Estimates, from a fitted model

Columns: ML-estimated band gap [eV]; ML-estimated enthalpy of formation ΔH_f [eV/atom]
HoScSe3: 1.35, -2.00
Al0.05Ga0.95Sb (aluminum gallium antimonide): 0.78, -0.22
Ge0.9431Pb0.0393Te: 0.61, -0.22
Sn2Bi2O7: 2.85, -1.66
Ag6W3Se4O20: 3.14, -1.18
NdCu0.04Ag0.96S2: 2.12, -1.53
Ca5.23Ba0.77FeN5 (calcium barium iron nitride): 0.88, -0.95
Sn0.59In0.41Te (space group Fm-3m): 0.35, -0.32
K1.2Ba0.8CdAu4S4: 2.16, -0.71
In0.96Ho0.04GaO3: 3.68, -2.13
FeBiSe2.9Te0.1O9: 2.47, -1.13
Cs2Zn3S4 (cesium zinc sulfide): 3.98, -1.22
MgGaMo3.96W0.04O7: 0.93, -1.96
CdSe0.74S0.26 (space group P63mc): 1.87, -0.75
S5Zr2 (space group Pbcn): 1.99, -1.72
K0.01Na0.99NO2: 3.11, -0.93
SbPCl3O3F9 (space group P2_1/c): 3.91, -1.67
Ca2SiI (space group R-3m): 1.32, -1.10
TlTbSe2 (thallium terbium selenide): 1.45, -1.52
Ba2Zr0.92Ti0.08O4 (barium zirconium titanium oxide): 4.24, -3.47
Ba4Ga4BiSe12 (barium gallium bismuth selenide): 1.98, -1.35
Cu0.6Au0.4P2 (copper gold phosphide): 1.17, -0.16
Al0.9Ga0.1P0.533Sb0.467: 1.66, -0.47
Hf0.55Ti0.45Se2 (hafnium titanium selenide): 0.35, -1.34